ML-r²SCAN+rVV10 with HSE06 band edges gives trigonal Pd3P2S8(0001) deposited on InSe(0001) (P63/mmc) a valence band offset Ev(Pd3P2S8) − Ev(InSe) of -1.40 eV.
ML-r²SCAN+rVV10 with HSE06 band edges gives cubic ZnGa2O4(100) deposited on orthorhombic KAuO2(010) a valence band offset Ev(ZnGa2O4) − Ev(KAuO2) of -2.16 eV.
ML-r²SCAN+rVV10 with HSE06 band edges gives orthorhombic Na2PtO2(001) deposited on orthorhombic ZnGeN2(010) a valence band offset Ev(Na2PtO2) − Ev(ZnGeN2) of 0.08 eV.
ML-r²SCAN+rVV10 with HSE06 band edges predicts that α-CaF2(111) deposited on tetragonal CuAlS2(101) has a valence band offset Ev(CaF2) − Ev(CuAlS2) of -4.99 eV.
ML-r²SCAN+rVV10 with HSE06 band edges gives tetragonal RbN3(101) deposited on cubic InSb(110) a valence band offset Ev(RbN3) − Ev(InSb) of -2.60 eV.
ML-r²SCAN+rVV10 with HSE06 band edges gives monoclinic HfZrO4(102) [ferroelectric hafnia (210)] deposited on orthorhombic SrGd2O4(100) (remark: 4f levels left out) a valence band offset Ev(HfZrO4) − Ev(SrGd2O4) of -0.57 eV.
ML-r²SCAN+rVV10 with HSE06 band edges gives trigonal SrMg2Sb2(10-11) deposited on orthorhombic La3TaO7(001), coincidence cell 2 a valence band offset Ev(SrMg2Sb2) − Ev(La3TaO7) of 3.34 eV.
ML-r²SCAN+rVV10 with HSE06 band edges predicts that cubic LiCl(100) deposited on tetragonal TlInSe2(100) has a valence band offset Ev(LiCl) − Ev(TlInSe2) of -2.20 eV.